Neural-network predictions for known or invented materials.

Calculations on US2(S2)·4H2O (C2/c) with ML-r²SCAN+rVV10 yield a mean electron effective mass of 27.1 m_e.
Calculations on CdHg2S2O (Cc) with ML-DFT-r2SCAN (remark: without LO-TO splitting) yield a highest zone-center phonon frequency of 466 cm-1.
Calculations on Ag8NiGe2 (P-1) with ML-DFT-r2SCAN yield a plasma frequency of 4.82 eV.
Calculations on Bi4SnSi5O18 (Pm) with ML-DFT-r2SCAN yield a mean lattice thermal conductivity with one isotope of each element at 300 K by the Boltzmann equation in r2SCAN of 1.67 W/(m K).
With ML-DFT-HSE06, we obtain for CsRb2GeF7 (P4/nmm) an electronic permittivity of 2.03.
Calculations on amorphous La0.58Al0.33Si0.09Ox with ML-DFT-HSE06 (remark: a learned potential made the glass) yield an estimated gap with tail states of 5.19 eV.
Calculations on Sr2LaRu3O12 (P-1) with ML-DFT-HSE06 yield an electronic permittivity of 5.38.
Calculations on the AlP(110)/AgInSe2(101) interface with ML-r²SCAN+rVV10 with HSE06 band edges yield a valence offset (film less substrate) of -0.38 eV.
Calculations on the sodium lithium rhenium oxide Na5Li5Re2O12 (Imma) with ML-DFT-r2SCAN (remark: without LO-TO splitting) yield a highest zone-center phonon frequency of 846 cm-1.
With ML-DFT-r2SCAN, we obtain for BaCu intermetallic (P63/mmc) an estimated band gap of 0.00 eV.
Calculations on RbLuO2(10-14)/SiS2(110), coincidence cell 2 with ML-r²SCAN+rVV10 (remark: this method failed a lab check) yield a work of separation of 0.20 J/m².
With ML-DFT-r2SCAN, we obtain for α-FeSi2 on 6H-SiC(000-1) an interface energy of 1.47 J/m².
With ML-DFT-r2SCAN, we obtain for an amorphous SiO2–HfO2 dielectric stack whose chromium oxide interlayer contains 3.6×10¹⁴ cations per square centimetre (remark: a learned potential made the glass; this method failed a lab check; the HfO2 is largely crystalline) a threshold shift of -0.330 V.
With ML-DFT-r2SCAN, we obtain for Cu alloyed with As (T = 450 K) a free energy of segregation to grain boundaries of -0.63 eV.
Calculations on Hg2CdS3 (P42/mmc) with ML-r²SCAN+rVV10 yield an estimated band gap of 0.21 eV.
With ML-DFT-r2SCAN, we obtain for Au3Co/HfSiO4 (remark: a learned potential made the glass; this method failed a lab check) an effective work function of 4.96 eV.
With ML-DFT-r2SCAN, we obtain for the tungsten rhenium iridium boride WReIrB6 (Ama2) a plasma frequency of 3.78 eV.
With ML-DFT-r2SCAN, we obtain for amorphous In0.53Sn0.21W0.19Ga0.07Ox (remark: a learned potential made the glass) a static dielectric constant of 15.5.
Calculations on the Ba0.5Ca0.5Hf0.25Ti0.75O3/CaHfO3 heterojunction on PbHf0.25Sn0.75O3(001) with an ML model of a dielectric-dependent hybrid + SOC (remark: this method failed a lab check) yield an electron barrier from the first layer into the second of 2.56 eV.
Calculations on Mg4Te3S (I-42m) (temperature: 300) with ML-DFT-r2SCAN yield a mean lattice thermal conductivity with one isotope of each element at 300 K by the Boltzmann equation in r2SCAN of 9.1 W/(m K).
With ML-DFT-r2SCAN, we obtain for the (121) surface plane of LaAsTe (Pnma) an ionization energy of 4.43 eV.
Calculations on the Si1−xGex (x = 0.25)/Zn heterojunction on Si0.5Ge0.5(001) with ML-HSE06 + SOC (remark: this method failed a lab check) yield a hole barrier from the first layer into the second of 0.12 eV.
Calculations on amorphous B0.61Si0.19Pd0.13Mo0.07 with ML-DFT-r2SCAN (remark: a learned potential made the glass) yield a formation energy of 0.13 eV/atom.
With ML-DFT-r2SCAN, we obtain for HfPd3 on CdS(10-10) an interface energy of 0.97 J/m².
Calculations on the titanium nickel silicide Ti3Ni2Si3 (Cmcm) with ML-DFT-r2SCAN yield a plasma frequency of 2.69 eV.
With ML-r²SCAN+rVV10, we obtain for Zr3O(0001)/Si(110) (remark: this method failed a lab check) a work of separation of 3.89 J/m².
With ML-r²SCAN with HSE06 band edges, we obtain for a NbN contact on Si(001) (remark: this method failed a lab check) an electron barrier of 0.61 eV.
With ML-r²SCAN and HSE06, we obtain for SrGa2Xe5F22 (Fmmm) an electronic permittivity of 2.28.
Calculations on GeTe2 (P1) with ML-r²SCAN+rVV10 yield a mean electron effective mass of 0.50 m_e.
With an ML model of a dielectric-dependent hybrid + SOC, we obtain for the PbZrO3/BaTiO3 heterojunction on BaHf0.75Sn0.25O3(001) (remark: this method failed a lab check) an electron barrier from the first layer into the second of -0.88 eV.
With ML-r²SCAN+rVV10, we obtain for K6UO6 (R-3) a hole mass of 10.4 m_e.
Calculations on the HfSe3(001)/ScN(100) interface with ML-r²SCAN+rVV10 with HSE06 band edges yield a valence offset (film less substrate) of -0.51 eV.